formula, space group, system, functional, remark, result
Cu2CdGeSe3S, Cm, -, ML-r²SCAN+rVV10, -, ΔH_f -0.42 eV atom⁻¹
Ba2Ti3O8, "Pmmn, orthorhombic", temperature: 300, ML-r2SCAN meta-GGA, -, "κ_L (avg., isotopically pure, 300 K, r2SCAN-BTE) 2.90 W/(m K)"
MgS2, "Pa-3, cubic", S-site Cl (Cl_{S}), ML-HSE06 hybrid DFT, further charges may be stable, (0/-1) charge transition level above the VBM 1.64 eV
K3Cu3As2, "R-3m, rhombohedral", -, ML-r²SCAN+rVV10, -, electron band mass 0.37 mₑ
LaAsPF, "P4/nmm, tetragonal", -, ML-r2SCAN meta-GGA, -, bulk modulus B 72 GPa
a-Te0.66S0.34, -, -, ML-HSE06 hybrid DFT, a learned potential made the glass, estimated band gap excluding tail states 1.29 eV
Ba4Ag4As2S9, "Pbam, orthorhombic", "interchange of one Ag atom and one S atom, charge: 0", ML-r²SCAN+rVV10, -, E_f (close antisite pair) 2.24 eV
"amorphous lanthanum aluminum yttrium oxynitride (Al/(La+Al+Y) = 0.17, Y/(La+Al+Y) = 0.1, N/(N+O) = 0.37)", -, -, ML-r²SCAN+rVV10, a learned potential made the glass, density ρ 5.75 g/cm^3
Sc5AgSb2Te3, I-42m, "Sc migration by the interstitial mechanism, path: the easiest", ML-r²SCAN on a learned potential's paths, -, migration energy barrier 0.90 eV
Ba3Ti6Cu2C4O23, P-1, -, ML-r²SCAN+U, -, m_h 19.8 mₑ
Th8Sb, "R-3, rhombohedral", (22-43) face, ML-r2SCAN meta-GGA, -, work function 3.34 eV
Ca2ZnTeO6, "C2/c, monoclinic", -, ML-r2SCAN meta-GGA, -, m_h 2.34 mₑ
FeCo2Pt5, Pbam, (041) surface, ML-r2SCAN meta-GGA, -, γ_surf 1.80 J/m²
"interface of AlAs0.375Sb0.625 with AlSb, strained to InP (001)", -, -, ML-HSE06 with spin–orbit coupling, this method failed a lab check, ΔE_c (AlSb relative to AlAs0.375Sb0.625) -0.03 eV
Sn-terminated 211 MAX-structured Zr2SnC(0001) covered by Ir(111), -, -, ML-r²SCAN+rVV10, this method failed a lab check, interfacial work of separation 3.62 J/m²
LiCd2InSe4, "Cm, monoclinic", (132) face, ML-r²SCAN+rVV10, -, E_vac − E_VBM 5.94 eV
Y2O2Se, "I4/mmm, tetragonal", (103) face, ML-r2SCAN meta-GGA, -, E_vac − E_VBM 4.25 eV
Ta-terminated TaN(0001) (ε-TaN type) covered by K(110), -, -, ML-r²SCAN+rVV10, this method failed a lab check, interfacial work of separation 1.33 J/m²
scheelite-structured LiYF4(101) covered by Cu3Au(111), -, -, ML-r²SCAN+rVV10, this method failed a lab check, interfacial work of separation 0.42 J/m²
andalusite-structured Al2SiO5(101) covered by Au(001), -, -, ML-r²SCAN+rVV10 with HSE06 band edges, -, Schottky barrier height for electrons 3.36 eV
Hf3MgN4, "Cmmm, orthorhombic", (201) face, an ML model of the study of adsorption in HSE06 (starting from r²SCAN's structures), -, H adsorption energy (HSE06) -0.38 eV
Lu2O2(SiN2), "P-3m1, trigonal", "(0001) face, from the bulk band edges", ML-HSE06 hybrid DFT, -, E_vac − E_VBM 6.17 eV
P2_1/c LaTaO4(001) deposited on Fm-3m CaF2(111), -, -, ML-r²SCAN+rVV10 with HSE06 band edges, -, ΔE_v (LaTaO4 relative to CaF2) 2.73 eV
Rb4PtC2I2, "C2/m, monoclinic", -, ML-r2SCAN meta-GGA, -, optical permittivity ε_opt 3.79
ordered Cd0.75Zn0.25Se, "Pmn2_1, orthorhombic", "(110) face, from the bulk band edges", ML-HSE06 hybrid DFT, -, E_vac − E_VBM 6.27 eV
a-Ge0.35As0.08Te0.53Se0.04, -, -, ML-r²SCAN+rVV10, a learned potential made the glass, density ρ 5.31 g/cm^3
Nb4S5, R3m, -, ML-r²SCAN+rVV10, -, shear modulus μ 72 GPa
Ia-3 Gd2O3(110) deposited on Cmc2_1 Si2N2O(110), -, -, ML-r²SCAN+rVV10 with HSE06 band edges, 4f levels left out, ΔE_v (Gd2O3 relative to Si2N2O) -0.59 eV
LuVO3, "Cmcm, orthorhombic", "(101) face, from the bulk band edges", ML-r²SCAN+U, -, E_vac − E_VBM 4.30 eV
C2/c YNbO4(22-1) on P-43m Cu3NbSe4(100), -, -, ML-r²SCAN+rVV10, this method failed a lab check, interfacial work of separation 0.79 J/m²
orthorhombic Li2NiO2, -, -, ML-r²SCAN+U, -, static dielectric constant 7.6
Cs3Tl3TeSe3O12, "Pm, monoclinic", -, ML-r2SCAN meta-GGA, -, m_h 3.8 mₑ